Approximate values: calculated results with some random noise added.

In the case of the Si$_\text{Hf}$-Si$_\text{Hf}$ complex in hafnium silicate (I4$_{1}$/amd) (remark: Si_Hf–Si_Hf(+4) may not be converged; the host may rearrange around Si_Hf(+2)), the binding energy E$_{b}$ for (Si$_\text{Hf}$-Si$_\text{Hf}$)[4+] formed from Si$_\text{Hf}$[2+] + Si$_\text{Hf}$[2+] (positive if bound) from approximate DFT-HSE06 is about 1.2 eV.
Next is the 2D heterostructure phosphorene/PtSeTe, where approximate r2SCAN+rVV10 with HSE06 band edges puts the conduction band offset ΔE$_{c}$ (positive if lower in the bottom layer) at 0.26 eV.
Note on the Ca$_\text{Sn}$ defect in rutile tin dioxide (P4$_{2}$/mnm): (0/1+) defect level below the bottom of the conduction band with approximate DFT-HSE06 is about 2.88 eV.
The approximate r2SCAN+rVV10 with HSE06 band edges prediction for the valence band offset ΔE$_{v}$ (positive if lower in the substrate) of I4/mmm Na2HgO2(001) on R-3m NaTmS2(0001) (remark: 4f levels left out) is -0.4 eV.
If you need the binding energy E$_{b}$ for (F$_\text{O}$-H$_\text{i}$)[2-] formed from F$_\text{O}$[1-] + H$_\text{i}$[1-] (positive if bound) for the H$_\text{i}$-F$_\text{O}$ complex in sinoite (disilicon dinitride oxide), approximate PBE0 gives 0.2 eV.
Property: activation energy for diffusion; system: diffusion of Ti-site Sn via Ti vacancies in hcp titanium (P6$_{3}$/mmc); approximate DFT-r2SCAN value: about 2.79 eV.
If approximate DFT-HSE06 is used for the Sr$_\text{Zr}$-Al$_\text{Zr}$ complex in monoclinic zirconia (P2$_{1}$/c), the resulting metastable (3-/2-) defect level below the bottom of the conduction band is about 3.5 eV.
The approximate DFT-HSE06 number for the metastable (0/1+) defect level below the bottom of the conduction band of the F$_\text{i}$-Si$_\text{C}$ complex in 4H-silicon carbide (P6$_{3}$mc) is about 1.6 eV.
In the approximate DFT-HSE06 description of the Si$_\text{Ge}$-Ga$_\text{Ge}$ complex in rutile germanium dioxide (P4$_{2}$/mnm), the (1-/0) defect level above the top of the valence band is 1.2 eV.
The segregation energy per defect that approximate r2SCAN (Ansatz, on a learned potential's structure, coarse mesh) assigns to a (20-21) grain boundary in Ru with C in hole 1 is -0.62 eV.
According to approximate r2SCAN with hybrid band edges, the valence-band offset ΔE$_{v}$ (hole barrier) for amorphous Ca0.6Be0.4O1 on GaN (remark: a learned potential made the glass) equals about 1.34 eV.
The approximate r2SCAN+rVV10 with HSE06 band edges value of the conduction band offset ΔE$_{c}$ (positive if lower in the substrate) for the cubic ZnS(110)/orthorhombic Ca$_{2}$SnO$_{4}$(101) interface is 0.28 eV.
